# Output of a DFT surrogate

Crystal, Space group, Functional, P-wave velocity VP [km/s]
rhombohedral yttrium selenate, "R3̄c, No. 167", ML-DFT-r2SCAN, 4.41
ZrTi5Zn4, P4/mmm, ML-DFT-r2SCAN, 5.55
monoclinic Lu₃NTe₃, "P2₁/c, No. 14", ML-r²SCAN+rVV10, 3.33
orthorhombic Ba₂CaTe₂S, "Immm, No. 71", ML-r²SCAN+rVV10, 3.83
Y6ONb5, C2/m, ML-DFT-r2SCAN, 4.50
orthorhombic Ba₂AuAs₃, "Fmmm, No. 69", ML-DFT-r2SCAN, 3.46
orthorhombic LaSi₃Sb₅, "P2₁2₁2₁, No. 19", ML-DFT-r2SCAN, 4.00
tetragonal Sc₂SnMnO, "P4/mmm, No. 123", ML-DFT-r2SCAN, 5.52
hexagonal Al₃CrO₆, "P6₃, No. 173", ML-r²SCAN+U, 9.97
hexagonal Co₃InGe₂, "P6/mmm, No. 191", ML-DFT-r2SCAN, 5.53
cubic YGa₂Au₂, "I23, No. 197", ML-DFT-r2SCAN, 3.60
trigonal Mg₂SrCu₃In₂, "P3m1, No. 156", ML-DFT-r2SCAN, 4.20
orthorhombic Ca₃Hf₃As₄P₂, "Cccm, No. 66", ML-r²SCAN+rVV10, 4.83
orthorhombic SrMgNi₂Rh₄, "Cmcm, No. 63", ML-DFT-r2SCAN, 4.85
monoclinic Sr₃La₂ZnMo₂O₁₂, "Pc, No. 7", ML-r²SCAN+U, 5.99
orthorhombic Sr₃Mg₆Zn₇In₂, "Pnnm, No. 58", ML-DFT-r2SCAN, 4.25
monoclinic Ra₃Li₂TaN₆, "C2/m, No. 12", ML-DFT-r2SCAN, 3.91
hexagonal Sr₇CoSb₈P₇, "P6₃/mmc, No. 194", ML-r²SCAN+rVV10, 4.13
monoclinic Y₂Co₂CuNi, "P2₁/m, No. 11", ML-DFT-r2SCAN, 4.68
tetragonal FeNi₆Pt, "P4/mmm, No. 123", ML-DFT-r2SCAN, 5.62
Y4RhAu2Al, R-3m, ML-DFT-r2SCAN, 4.00
tetragonal YMo₂Al₄, "I4/mmm, No. 139", ML-DFT-r2SCAN, 6.96
orthorhombic AgGaTeSe, "I2₁2₁2₁, No. 24", ML-r²SCAN+rVV10, 3.58
rhombohedral NaRhCuAg, "R3m, No. 160", ML-DFT-r2SCAN, 3.97